Values estimated by a neural network for real and hypothetical materials (not calculations):

## Mn₂FeGaN(312̄) slab (space group C2/m, no. 12)
ML-RPBE results
ΔE_H (RPBE): -0.4 eV

## MgSiSbPd₄RuRh(102̄) slab (space group Cm, no. 8)
ML-RPBE results
ΔE_N (RPBE): 0.1 eV

## ZrAl₄Rh₇Se₁₇(011) slab (space group Immm, no. 71)
an ML model of the study of adsorption in HSE06+D4 (starting from r2SCAN+rVV10's structures) results
E_ads(S) from HSE06+D4: -0.8 eV

## GaAl₃P₄(100) slab (space group P4̄3m, no. 215)
an ML model of the study of adsorption in HSE06 (starting from r2SCAN's structures) results
S adsorption energy (HSE06): -0.5 eV

## Ba3MnFe2C9 (space group C2/m), (001) surface
an ML model of the study of adsorption in HSE06 (starting from r2SCAN's structures) results
O adsorption energy (HSE06): 0.0 eV

## ZnRu₂Cu(102) slab (space group P4/mmm, no. 123)
ML-r²SCAN results
COOH adsorption energy (r2SCAN): -1.5 eV

## WMoB(010) slab (space group Cmcm, no. 63)
ML-r²SCAN results
NH₃ adsorption energy (r2SCAN): -1.3 eV

## GeMo₂N₄(100) slab (space group Pmn2₁, no. 31)
ML-RPBE results
ΔE_O (RPBE): 0.7 eV